Estimates for ideal, clean interfaces

Formula	Method	Remark	Interfacial work of separation [J/m²]
Pnnm NiSb2(010) on Cc Ga2Se3(010)	ML-r2SCAN+rVV10	this method failed a lab check: work of separation	0.94
fcc Pd (100) grown on MAX-phase Ti2GaN (0001)	ML-r2SCAN+rVV10	-	5.62